Q: What does ML-HSE06 + SOC give for the interface of Cd0.75Mg0.25S with Hg0.125Zn0.375Cd0.5Se0.5625Te0.4375, (001) orientation, at the in-plane lattice constant of GaSb (remark: this method failed a lab check)?
A: The VBO (Cd0.75Mg0.25S relative to Hg0.125Zn0.375Cd0.5Se0.5625Te0.4375) is -1.1 eV.